# A fitted model's guesses for materials that may not exist (not first-principles results)

We ran ML-r2SCAN+rVV10 on NaBiWN$_{4}$ (P$\bar{1}$) and found that its cohesive energy is 4.69 eV/atom.
When SmCoNi$_{2}$B$_{5}$ (Pbam) is calculated with ML-r2SCAN+rVV10, the volume is 9.38 Å³/atom.
When La4Ni3TlO12 (P-1) is calculated with ML-r2SCAN+U, the magnetisation is 0.146 T.
We ran ML-r²SCAN on In$_{2}$GaSn (Fm$\bar{3}$m) and found that its cohesive energy is 2.56 eV/atom.
When SrZr$_{3}$Tl$_{5}$Ge$_{4}$ (Im$\bar{3}$) is calculated with ML-r²SCAN, the interband ε2 (5 eV) is 7.68.
When C$_{5}$O$_{5}$CuN$_{4}$ (Pca2$_{1}$) is calculated with ML-r2SCAN+rVV10 shifted to the HSE06 gap, the direct absorption at 589 nm is 0.0 per μm.
When Hf$_{4}$As$_{3}$ (I$\bar{4}$3d) is calculated with ML-r²SCAN, the plasmonic quality −ε1/ε2 at 633 nm is 0.14.
When Ca$_{2}$PtIn$_{2}$ (C2/m) is calculated with ML-r²SCAN, the density is 6.44 g/cm³.
We ran ML-r²SCAN on La$_{2}$ZrPdAs$_{2}$O$_{2}$ (P$\bar{4}$m2) and found that its universal anisotropy index is 0.80.
When Ni$_{8}$Si (I4/mmm) is calculated with ML-r²SCAN, the cohesive energy is 4.78 eV/atom.
We ran ML-r²SCAN on La$_{3}$AgBPd$_{7}$ (P4/mmm) and found that its elastic constant (C12) is 87 GPa.
We ran ML-r²SCAN on Lu$_{4}$CuSb (P4/mmm) and found that its net magnetic moment is 0.002 μB/atom.